These calculated values have been blurred a little, so none is exact

Crystal & Symmetry & System & Method & Remark & Result \\
\hline
baddeleyite-type HfO2 & - & Sr_Hf–Ti_Hf center & approximate HSE06 & the host may rearrange around Sr_Hf–Ti_Hf(0); the host may rearrange around Sr_Hf(0) & binding energy for neutral defects (isolated defects minus complex) 0.88 eV \\
α-Al2O3 & R-3c & C on O's site next to Ge on Al's site & approximate HSE06 & C_O–Ge_Al(+7) can rearrange into a lower defect; C_O–Ge_Al(+7) is lower with its parts further apart; C_O–Ge_Al(+7) may not be converged; C_O–Ge_Al(+5) may not be converged; the host may rearrange around C_O–Ge_Al(+7) & (5+/7+) charge transition level above the VBM 0.15 eV \\